Neural-network predictions for known or invented materials:

amorphous Al$_2$O$_3$–La$_2$O$_3$–SiO$_2$ (40.7 mol% Al$_2$O$_3$, 22 mol% La$_2$O$_3$, 37.4 mol% SiO$_2$) by ML-r²SCAN (remark: a learned potential made the glass) => formation energy -3.27 eV per atom
amorphous Ge$_{16}$As$_{39}$Se$_{36}$S$_9$ (at.%) by ML-r²SCAN+D3 (remark: a learned potential made the glass) => formation energy -0.05 eV per atom
amorphous SiO$_2$–TiO$_2$–Ta$_2$O$_5$ (50.8 mol% SiO$_2$, 45.6 mol% TiO$_2$, 3.6 mol% Ta$_2$O$_5$) by ML-r²SCAN (remark: a learned potential made the glass) => formation energy -2.94 eV per atom
amorphous Al$_2$O$_3$–Ta$_2$O$_5$–La$_2$O$_3$ (58 mol% Al$_2$O$_3$, 34 mol% Ta$_2$O$_5$, 8 mol% La$_2$O$_3$) by ML-r²SCAN (remark: a learned potential made the glass) => formation energy -3.12 eV per atom
amorphous TeO$_2$–Sc$_2$O$_3$–TiO$_2$ (68.7 mol% TeO$_2$, 22.7 mol% Sc$_2$O$_3$, 8.6 mol% TiO$_2$) by ML-r²SCAN (remark: a learned potential made the glass) => formation energy -2.19 eV per atom
amorphous Al48Sr26Si16Ti10 oxide by ML-r²SCAN (remark: a learned potential made the glass) => formation energy -3.19 eV per atom
amorphous Ge32As28Te28Se12 by ML-r²SCAN+D3 (remark: a learned potential made the glass) => formation energy 0.05 eV per atom
amorphous Si$_{0.79}$Y$_{0.16}$Al$_{0.05}$O$_{1.65}$N$_{0.16}$ by ML-r²SCAN (remark: a learned potential made the glass) => formation energy -2.85 eV per atom
amorphous SiO$_2$–Al$_2$O$_3$–SrO (78.6 mol% SiO$_2$, 15.6 mol% Al$_2$O$_3$, 5.8 mol% SrO) by ML-r²SCAN (remark: a learned potential made the glass) => formation energy -2.99 eV per atom
amorphous As13Ge6Te81 by ML-r²SCAN+D3 (remark: a learned potential made the glass) => formation energy 0.11 eV per atom
amorphous Ge24Sb15Se61 by ML-r²SCAN+D3 (remark: a learned potential made the glass) => formation energy -0.18 eV per atom
amorphous Si$_{0.54}$Y$_{0.32}$Sc$_{0.14}$O$_{1.22}$N$_{0.37}$ by ML-r²SCAN (remark: a learned potential made the glass) => formation energy -2.85 eV per atom
amorphous SiO$_2$–Al$_2$O$_3$–Y$_2$O$_3$ (78 mol% SiO$_2$, 18.9 mol% Al$_2$O$_3$, 3 mol% Y$_2$O$_3$) by ML-r²SCAN (remark: a learned potential made the glass) => formation energy -3.00 eV per atom
amorphous Mg$_{0.61}$Si$_{0.29}$Ta$_{0.1}$O$_{0.8}$N$_{0.43}$ by ML-r²SCAN (remark: a learned potential made the glass) => formation energy -2.23 eV per atom
amorphous As$_{70}$Si$_{30}$ by ML-r²SCAN+D3 (remark: a learned potential made the glass) => formation energy -0.16 eV per atom
amorphous Ge$_{21}$Te$_{53}$Se$_{26}$ (at.%) by ML-r²SCAN+D3 (remark: a learned potential made the glass) => formation energy 0.00 eV per atom
amorphous Ge$_{76}$Si$_9$As$_9$Sb$_6$ (at.%) by ML-r²SCAN+D3 (remark: a learned potential made the glass) => formation energy -0.11 eV per atom
amorphous Si$_{0.65}$Sc$_{0.3}$La$_{0.05}$O$_{1.13}$N$_{0.46}$ by ML-r²SCAN (remark: a learned potential made the glass) => formation energy -2.58 eV per atom
amorphous Ga$_{19}$Ge$_{15}$S$_{66}$ (at.%) by ML-r²SCAN+D3 (remark: a learned potential made the glass) => formation energy -0.42 eV per atom
amorphous Ge$_{32}$Si$_9$Sb$_{19}$S$_{40}$ (at.%) by ML-r²SCAN+D3 (remark: a learned potential made the glass) => formation energy -0.18 eV per atom
amorphous Sr63V19Ti14Si4 oxide by ML-r²SCAN (remark: a learned potential made the glass) => formation energy -3.04 eV per atom
amorphous Al$_2$O$_3$–SiO$_2$–La$_2$O$_3$ (37.4 mol% Al$_2$O$_3$, 47.3 mol% SiO$_2$, 15.3 mol% La$_2$O$_3$) by ML-r²SCAN (remark: a learned potential made the glass) => formation energy -3.21 eV per atom
amorphous Pb$_{31}$Ga$_{15}$Se$_8$S$_{46}$ (at.%) by ML-r²SCAN+D3 (remark: a learned potential made the glass) => formation energy -0.53 eV per atom
amorphous Ge$_{24}$Si$_9$As$_{20}$Sb$_{47}$ (at.%) by ML-r²SCAN+D3 (remark: a learned potential made the glass) => formation energy 0.02 eV per atom
amorphous Ge27Si8Sb8Se32Te25 by ML-r²SCAN+D3 (remark: a learned potential made the glass) => formation energy -0.09 eV per atom
amorphous Si$_7$As$_{15}$Te$_{40}$Se$_{38}$ (at.%) by ML-r²SCAN+D3 (remark: a learned potential made the glass) => formation energy -0.02 eV per atom
amorphous Ge82Al18 oxynitride with 37% N by ML-r²SCAN (remark: a learned potential made the glass) => formation energy -1.65 eV per atom
amorphous Si$_{0.62}$Sc$_{0.38}$O$_{1.1}$N$_{0.47}$ by ML-r²SCAN (remark: a learned potential made the glass) => formation energy -2.58 eV per atom
amorphous SiO$_2$–Y$_2$O$_3$–Ta$_2$O$_5$ (59.2 mol% SiO$_2$, 23.9 mol% Y$_2$O$_3$, 16.9 mol% Ta$_2$O$_5$) by ML-r²SCAN (remark: a learned potential made the glass) => formation energy -3.22 eV per atom
amorphous SiO$_2$–Y$_2$O$_3$–Al$_2$O$_3$ (67.5 mol% SiO$_2$, 19.2 mol% Y$_2$O$_3$, 13.2 mol% Al$_2$O$_3$) by ML-r²SCAN (remark: a learned potential made the glass) => formation energy -3.22 eV per atom
amorphous S71Y29 oxynitride with 37% N by ML-r²SCAN (remark: a learned potential made the glass) => formation energy -1.98 eV per atom
amorphous Sb$_{17}$Se$_{31}$O$_{52}$ (at.%) by ML-r²SCAN+D3 (remark: a learned potential made the glass) => formation energy -0.99 eV per atom